A fitted model's guesses

| crystal | functional | remark | electron tunneling barrier [eV] |
|---|---|---|---|
| a-Hf0.8Si0.2O1.2/Si interface | ML-r2SCAN with hybrid band edges | a learned potential made the glass; this method failed a lab check | 1.60 |